These calculated values have been blurred a little, so none is exact

- tetragonal strontium titanium oxide in I4/mcm, V_O-mediated N_O diffusion, 1+ charge state: approximate HSE06 (remark: The test that the top is a first-order saddle didn't settle) 3D migration energy barrier E_m 1.49 eV
- SnO in P4/nmm, Ru migration by the interstitial mechanism, tetragonal, charge +1, unpaired electrons: 1: approximate HSE06 (remark: The search reached its limit of time before it had tried every likely hop, so a lower path is likelier than usual) E_m in the (0 0 1) plane 0.95 eV
- polar orthorhombic hafnium dioxide in Pca2_1, V_O-mediated S_O diffusion, 2+ charge state: approximate r2SCAN [0 0 1] migration barrier 1.54 eV
- hexagonal boron nitride in P6_3/mmc, helium hopping between interstitial positions, neutral charge state: approximate HSE06 E_m in the (0 0 1) plane 0.61 eV
- WS2 in P63/mmc, N migration by the interstitial mechanism, bulk 2H, charge -1: approximate r2SCAN E_m in the (0 0 1) plane 3.1 eV
- zinc-blende gallium(III) arsenide in F-43m, V_Ga-mediated Ti_Ga diffusion, 2- charge state: approximate r2SCAN 3D migration energy barrier E_m 1.99 eV
- cuprite dicopper oxide in Pn-3m, titanium hopping between interstitial positions, 2+ charge state: approximate HSE06 (remark: At the lowest form or the saddle a carrier is only weakly bound, and spreads over much of the supercell; The lowest form's or the saddle's largest moves, in the smaller cell and then in HSE06, add up to over 0.8 Å, so HSE06's value is less sure; At the highest saddle the closed shell isn't the lowest electronic state) 3D migration energy barrier E_m 1.1 eV
- diamond-cubic germanium in Fd-3m, V_Ge-mediated P_Ge diffusion, 1- charge state: approximate HSE06 (remark: At the lowest form or the saddle a carrier is only weakly bound, and spreads over much of the supercell) 3D migration energy barrier E_m 0.85 eV
- GeO2 in P42/mnm, Si migration by the interstitial mechanism, rutile, charge +2: approximate r2SCAN (remark: At the lowest form or the saddle a carrier is only weakly bound, and spreads over much of the supercell) [0 0 1] migration barrier 1.97 eV
- hexagonal lanthanum(III) oxide in P-3m1, V_La-mediated Zr_La diffusion, 2- charge state: approximate r2SCAN E_m in the (0 0 1) plane 1.9 eV
- zinc-blende ZnS in F-43m, V_Zn-mediated Ga_Zn diffusion, 1- charge state: approximate r2SCAN 3D migration energy barrier E_m 1.88 eV
- WC-type tantalum mononitride in P-6m2, V_Ta-mediated Si_Ta diffusion: approximate r2SCAN E_m in the (0 0 1) plane 3.71 eV
- CoSi2 in Fm-3m, vanadium migration by the vacancy mechanism, fluorite-type, on Co's site, paired with a vacancy of Co: approximate r2SCAN (remark: The search reached its limit of time before it had tried every likely hop, so a lower path is likelier than usual) 3D migration energy barrier E_m 3.08 eV
- CaF2 in Fm-3m, O migration by the interstitial mechanism, fluorite-type, charge 0: approximate r2SCAN 3D migration energy barrier E_m 0.63 eV
- bixbyite yttrium(III) oxide in Ia-3, copper hopping between interstitial positions, 1+ charge state: approximate HSE06 (remark: The test that the top is a first-order saddle didn't settle) 3D migration energy barrier E_m 0.74 eV
- bixbyite scandium(III) oxide in Ia-3, calcium hopping between interstitial positions, 2+ charge state: approximate r2SCAN 3D migration energy barrier E_m 1.82 eV